| Crystal | Symmetry | Functional | Remark | Result |
|---|---|---|---|---|
| C4H12O14As2Zn | P-1 | ML-r2SCAN+rVV10 | - | 11 component of the elastic stiffness tensor in Voigt notation 54 GPa |
| Mg3H5Cl | P2/m | ML-r2SCAN shifted to the HSE06 gap | - | estimated offset of the absorption onset above the band gap 0.551 eV |
| In4Al4Zr3Y3 | P4mm | ML-r2SCAN meta-GGA | - | Debye velocity 3.23 km s⁻¹ |
| PtCdCu2O4 | Cmmm | ML-r2SCAN+U shifted to the HSE06 gap | - | ideal solar cell efficiency for a 0.5 μm thick absorber with direct absorption only 9.8 % |
| LiMgAs | P4/nmm | ML-r2SCAN+rVV10 and r2SCAN | - | frequency ω of the strongest infrared-active mode 270 cm⁻¹ |
| MoCe2C2 | R3m | ML-r2SCAN meta-GGA | - | transverse contraction ratio 0.279 |
| CuPF7 | P-1 | ML-r2SCAN+rVV10 shifted to the HSE06 gap | - | optical absorption edge at 1 μm⁻¹ (direct transitions only) 5.08 eV |
| Ga4SiGe4Se6 | Cc | ML-r2SCAN meta-GGA | - | 12 component of the elastic stiffness tensor in Voigt notation 24 GPa |
| Y2Te3 | R-3 | ML-r2SCAN shifted to the HSE06 gap + spin-orbit coupling | - | optical absorption edge at 10 μm⁻¹ (direct transitions only) 2.18 eV |
| LaTi4Rh5 | R-3m | ML-r2SCAN meta-GGA | - | 44 component of the elastic stiffness tensor in Voigt notation 38.4 GPa |
| CaSbAsO6 | P-31c | ML-r2SCAN meta-GGA | - | pressure coefficient of the band gap dE_g/dP 47 meV/GPa |
| Al2TeO6 | P321 | ML-DD-r2SCANH with spin-orbit coupling | - | DD-r2SCANH minimum direct gap minus fundamental gap 0.033 eV |
| Ag2YLa2 | P4/mbm | ML-r2SCAN meta-GGA | - | 11 component of the elastic stiffness tensor in Voigt notation 62 GPa |
| Rh2BaSiP | P1 | ML-r2SCAN meta-GGA | - | maximum plasma energy ħω_p 2.95 eV |
| SnNb2La6 | C2/m | ML-r2SCAN meta-GGA | - | interband imaginary permittivity ε″ at 1.5 eV 34.1 |
| amorphous SiC0.471 (ρ = 2.476 g/cm³) | - | ML-r2SCAN+rVV10 | a learned potential made the glass | average bond length d_avg 2.090 Å |
| AgCaO2 | Cmmm | ML-r2SCAN meta-GGA | - | interband imaginary permittivity ε″ at 0.5 eV 10.9 |
| Mg2La2Te | P-6m2 | ML-r2SCAN meta-GGA | probably metallic, and in good metals electrons carry most of the heat | minimal lattice thermal conductivity (k_min) 0.442 W/(m·K) |
| R-3m PdCoO2(01-12) on Pnnm CaCl2(100) | - | ML-r2SCAN+rVV10 | - | interface dipole -1.09 eV |
| K7Fe3O8 | P-1 | ML-r2SCAN+U shifted to the HSE06 gap | - | Abbe no. 21.8 |
| W4InYNa2O16 | C2/c | ML-r2SCAN meta-GGA | - | bulk modulus B 89 GPa |
| CdCaPo2 | R3m | ML-r2SCAN+rVV10 | - | estimated energy gap including spin-orbit interaction 0.18 eV |
| BaY2CoO5 | Immm | ML-r2SCAN+U | - | energy offset ΔE to the next same-spin valence band 0.189 eV |
| Mg2GaIrS6 | C2/m | ML-r2SCAN meta-GGA | - | 11 component of the elastic stiffness tensor in Voigt notation 111 GPa |
| Hg5SeS4 | P3m1 | ML-r2SCAN+rVV10 | - | cohesive energy of the solid 2.07 eV atom⁻¹ |
| Np3Mo3Br | R-3 | ML-r2SCAN+rVV10 | - | V/N 21.1 Å^3/atom |
| TiEuGe | I4/mmm | ML-r2SCAN+rVV10 | - | cohesive energy of the solid 4.42 eV atom⁻¹ |
| Li2SnO6H6 | P21/c | ML-r2SCAN meta-GGA | - | conduction-band density-of-states effective mass 0.49 m0 |
| VTi2BiO8 | Pm | ML-HSE06 hybrid DFT | - | estimated SOC-corrected minimum direct gap 3.25 eV |
| Ni7Hf | P4/mmm | ML-r2SCAN meta-GGA | - | resistivity–mean free path product along the best axis 11.1 ×10⁻¹⁶ Ω m² |
| GdLi3Cl6 | Cc | ML-r2SCAN+rVV10 | - | maximum magnetic moment on an individual atom 7.0 μ_B |
| Ti3Hg2O8 | C2/m | ML-HSE06 hybrid DFT | - | α_e 22.9 Å³ per formula unit |